Estimates, from a fitted model

# ML-estimated melting point [K]; ML-estimated bulk modulus [GPa]; ML-estimated volume per atom [Å^3]
MgAu2 is 1314 110 17.2
BrCl₂Sc is 925 17 28
Eu₂La is 1107 14 45
Mn₂NdP₂ is 1753 80 17.4
CaGe₂MgO₁₆Ta₄ is 1723 160 11.7
HoK₃O₃ is 1351 48 20
Cd₄P₃Rb is 1078 40 25
Cl₇In₃ is 503 16 28